Surrogate-model predictions

## film of Im-3m W(110) on R-3m TlBiS2(01-12)
surrogate r²SCAN+rVV10 results
remark: this method failed a lab check: work of separation
W_sep: 2.34 J/m2

## film of R-3m CuGaO2(01-12) on P-42m AgIn5Se8(001)
surrogate r²SCAN+rVV10 results
W_sep: 0.42 J/m2